Estimated by a model fitted to DFT

At the ML-estimated r2SCAN+rVV10 level, P-3m1 Ta2C(10-10) on I4/mcm Nb5Ge3(110) shows a work of separation (WoS) of 6.4 J/m².
According to ML-estimated r2SCAN+rVV10, a cubic Ta$_3$Al$_2$C(100)/cubic Pt(110) stack has a work of separation (WoS) of 6 J/m².
According to ML-estimated r2SCAN+rVV10, a hexagonal SrAg$_5$(11$\bar{2}$1)/hexagonal YCu$_5$(10$\bar{1}$0) stack has a work of separation (WoS) of 2 J/m².
According to ML-estimated r2SCAN+rVV10, a cubic YZn(100)/tetragonal Ir$_3$Si(001) stack has a work of separation (WoS) of 5.3 J/m².